Estimated by a model fitted to DFT

crystal & theory & remark & work of separation [J m⁻²] \\
\hline
cubic indium phosphide (100) covered by tetragonal diplatinum silicide (100) & estimated r2SCAN+rVV10 & this method failed a lab check: work of separation & 2.23 \\
P4/mmm Ba2Nb5O9(001) on P42/mnm MoO2(100) & estimated r2SCAN+rVV10 & - & 1.95 \\
monoclinic gallium oxide (100) covered by cubic strontium zirconate (110) & estimated r2SCAN+rVV10 & - & 1.12 \\
hexagonal BaAgP(10-10) covered by full-Heusler Co2FeAl(100) & estimated r2SCAN+rVV10 & this method failed a lab check: work of separation & 2.26 \\
trigonal hafnium ditelluride (0001) covered by hexagonal AuSn(10-11) & estimated r2SCAN+rVV10 & - & 0.61 \\
orthorhombic scandium aluminate (100) covered by cubic dititanium carbide (110) & estimated r2SCAN+rVV10 & this method failed a lab check: work of separation & 2.24 \\
Pmmn CuTe(001) on P42/mnm ZnF2(110) & estimated r2SCAN+rVV10 & this method failed a lab check: work of separation & 0.27 \\
hexagonal hafnium(0001) covered by C49 zirconium disilicide (010) & estimated r2SCAN+rVV10 & - & 4.61 \\
Pnma Ru2Si(001) on Fd-3m HfW2(100) & estimated r2SCAN+rVV10 & - & 5.37 \\
cubic barium oxide (100) covered by cubic SrPd2(100) & estimated r2SCAN+rVV10 & this method failed a lab check: work of separation & 1.33 \\
barium(110) on β-silicon nitride-structured silicon nitride (10−10) & estimated r2SCAN+rVV10 & this method failed its lab check & 1.43 \\
cubic LuRh2(110) covered by orthorhombic Ir2Si(010) & estimated r2SCAN+rVV10 & - & 4.42 \\